Machine-learning estimates (not first-principles results)

Ag<sub>2</sub>GeSnS<sub>4</sub> [Pmn2<sub>1</sub>, No. 31]
functional: ML-r²SCAN
K<sub>0</sub>: 42 GPa

Y4Tm3V5SO14 [Cm]
functional: ML-r2SCAN+rVV10
ΔE<sub>f</sub>: -3.2 eV per atom

MnSn [Pm-3m], Mn and Sn on each other's sites, charge: 0
functional: ML-r²SCAN
formation energy of a close antisite pair: 1.3 eV

CaMgSe<sub>2</sub> [I-42d, No. 122], (110) face, from the bulk band edges
functional: ML-HSE
VBM depth below vacuum: 6.2 eV

film of Cr (110) on Zr-terminated CaZrO<sub>3</sub> (010)
functional: ML-r2SCAN+rVV10 with HSE06 band edges
n-type SBH: 1.6 eV

Ba<sub>3</sub>Ti<sub>2</sub>O<sub>7</sub> [Fmm2, No. 42], Ba_Ti + Ti_Ba antisite pair, charge: 0
functional: ML-r²SCAN
formation energy of a close antisite pair: 5.4 eV

KMoC<sub>5</sub>O<sub>5</sub>·2H<sub>2</sub>O [Pbcm, No. 57]
functional: ML-r2SCAN+rVV10
electron effective mass: 4 m₀

Ga<sub>18</sub>Sn<sub>5</sub>Sb<sub>14</sub>Se<sub>18</sub>S<sub>6</sub> [P3m1, No. 156], (11-20) face
functional: ML-r²SCAN
surface energy σ: 0.6 J/m2

ZnGa2TiO6 [C2]
functional: ML-r²SCAN
electron effective mass: 1.5 m₀

In<sub>2</sub>AlAs<sub>3</sub> [Cc, No. 9]
functional: ML-r²SCAN
ion-clamped dielectric constant (r²SCAN): 11

Tl<sub>3</sub>OI [P6<sub>3</sub>/mmc, No. 194], (30-31) face
functional: ML-r²SCAN
VBM depth below vacuum: 5.0 eV

ordered Hf<sub>0.75</sub>Zr<sub>0.25</sub>O<sub>2</sub> [P1, No. 1], vanadium replacing Hf, in the growth that favours it most
functional: ML-r2SCAN with HSE06 band edges
remark: further charges may be stable
formation energy ΔE<sub>f</sub> with the Fermi level at the center of the bandgap: 1.0 eV

GaAs/In<sub>0.3125</sub>Al<sub>0.1875</sub>Ga<sub>0.5</sub>As heterojunction grown on AlAs<sub>0.9375</sub>Sb<sub>0.0625</sub>(001)
functional: ML-HSE06+SOC
remark: this method failed a lab check
valence-band offset (GaAs minus In<sub>0.3125</sub>Al<sub>0.1875</sub>Ga<sub>0.5</sub>As): 0.0 eV

WSi<sub>2</sub> (001) (I4/mmm)/SnF<sub>4</sub> (001) (I4/mmm)
functional: ML-r2SCAN+rVV10 with HSE06 band edges
remark: this method failed a lab check
n-type SBH: 0.1 eV

N7H4O3Te [C2221]
functional: ML-r2SCAN+rVV10
hole effective mass: 6 m₀

WB2 on β-Ga2O3(100)
functional: ML-r2SCAN with HSE06 band edges
remark: this method failed a lab check
n-type SBH: 0.3 eV